At the ML-r2SCAN level, crystalline LaC/Al₂O₃ (remark: a learned potential made the glass) shows a work of adhesion Wad for rigid separation of 2.84 J/m2.
At the ML-r2SCAN level, Tl₃Ti/Al₂O₃, with 4.5 O/nm² at the interface (remark: a learned potential made the glass) shows a work of adhesion Wad for rigid separation of 2.03 J/m2.
According to ML-r2SCAN, Cd₃Sc/HfSiO₄ (remark: a learned potential made the glass) has a work of adhesion Wad for rigid separation of 1.30 J/m2.
At the ML-r2SCAN level, crystalline YZrN2 on amorphous ZrO2 (remark: a learned potential made the glass) shows a work of adhesion Wad for rigid separation of 2.64 J/m2.
At the ML-r2SCAN level, VTi on amorphous ZrO2 (remark: a learned potential made the glass) shows a work of adhesion Wad for rigid separation of 4.49 J/m2.
According to ML-r2SCAN, Tc₃Ti/SiO₂ (remark: a learned potential made the glass) has a work of adhesion Wad for rigid separation of 1.95 J/m2.
According to ML-r2SCAN, HfLu/Al₂O₃ (remark: a learned potential made the glass) has a work of adhesion Wad for rigid separation of 4.00 J/m2.
According to ML-r2SCAN, CdCa/HfO₂ (remark: a learned potential made the glass) has a work of adhesion Wad for rigid separation of 2.47 J/m2.
According to ML-r2SCAN, crystalline Pd/HfO₂, with 4.5 O/nm² at the interface (remark: a learned potential made the glass) has a work of adhesion Wad for rigid separation of 1.87 J/m2.
At the ML-r2SCAN level, crystalline AgCd/Al₂O₃, with 7 O/nm² at the interface (remark: a learned potential made the glass) shows a work of adhesion Wad for rigid separation of 2.99 J/m2.
According to ML-r2SCAN, ReNi on amorphous SiO2 (remark: a learned potential made the glass) has a work of adhesion Wad for rigid separation of 0.81 J/m2.
According to ML-r2SCAN, crystalline Tc on amorphous ZrO2 (remark: a learned potential made the glass) has a work of adhesion Wad for rigid separation of 2.41 J/m2.
According to ML-r2SCAN, crystalline Zn₃Zr/ZrO₂, with 4.5 O/nm² at the interface (remark: a learned potential made the glass) has a work of adhesion Wad for rigid separation of 3.87 J/m2.
At the ML-r2SCAN level, crystalline TaW/Al₂O₃ (remark: a learned potential made the glass) shows a work of adhesion Wad for rigid separation of 3.03 J/m2.
According to ML-r2SCAN, Ca3Ta on amorphous Al2O3 (remark: a learned potential made the glass) has a work of adhesion Wad for rigid separation of 2.85 J/m2.
According to ML-r2SCAN, Pb3Pt on amorphous HfO2 (remark: a learned potential made the glass) has a work of adhesion Wad for rigid separation of 0.25 J/m2.
At the ML-r2SCAN level, CaTa/Al₂O₃, with 2 O/nm² at the interface (remark: a learned potential made the glass) shows a work of adhesion Wad for rigid separation of 2.77 J/m2.
According to ML-r2SCAN, crystalline PtRu/ZrO₂ (remark: a learned potential made the glass) has a work of adhesion Wad for rigid separation of 1.59 J/m2.
At the ML-r2SCAN level, crystalline Ta₃ZnN₄/Al₂O₃ (remark: a learned potential made the glass) shows a work of adhesion Wad for rigid separation of 1.16 J/m2.
According to ML-r2SCAN, La3Mn on amorphous ZrO2 (remark: a learned potential made the glass) has a work of adhesion Wad for rigid separation of 3.66 J/m2.
At the ML-r2SCAN level, largely disordered AgOs on amorphous Al2O3 (remark: a learned potential made the glass) shows a work of adhesion Wad for rigid separation of 0.93 J/m2.
At the ML-r2SCAN level, AlCu/HfSiO₄ (remark: a learned potential made the glass) shows a work of adhesion Wad for rigid separation of 1.01 J/m2.
At the ML-r2SCAN level, PtSc/HfO₂ (remark: a learned potential made the glass) shows a work of adhesion Wad for rigid separation of 3.13 J/m2.
At the ML-r2SCAN level, crystalline NbPt/HfO₂, with 7 O/nm² at the interface (remark: a learned potential made the glass) shows a work of adhesion Wad for rigid separation of 3.47 J/m2.
At the ML-r2SCAN level, crystalline Ta₃V/ZrO₂ (remark: a learned potential made the glass) shows a work of adhesion Wad for rigid separation of 3.79 J/m2.
At the ML-r2SCAN level, MoZn on amorphous ZrO2 (remark: a learned potential made the glass) shows a work of adhesion Wad for rigid separation of 1.28 J/m2.
According to ML-r2SCAN, crystalline Ta₃ZrC₄/ZrO₂ (remark: a learned potential made the glass) has a work of adhesion Wad for rigid separation of 2.07 J/m2.
According to ML-r2SCAN, crystalline Ta₃V/HfO₂ (remark: a learned potential made the glass) has a work of adhesion Wad for rigid separation of 3.44 J/m2.
At the ML-r2SCAN level, Co3Tc on amorphous ZrO2 (remark: a learned potential made the glass) shows a work of adhesion Wad for rigid separation of 2.22 J/m2.
According to ML-r2SCAN, BePb/SiO₂ (remark: a learned potential made the glass) has a work of adhesion Wad for rigid separation of 0.27 J/m2.
At the ML-r2SCAN level, Tl₃W/Al₂O₃ (remark: a learned potential made the glass) shows a work of adhesion Wad for rigid separation of 0.36 J/m2.
According to ML-r2SCAN, Ru₃Ta/HfO₂ (remark: a learned potential made the glass) has a work of adhesion Wad for rigid separation of 2.42 J/m2.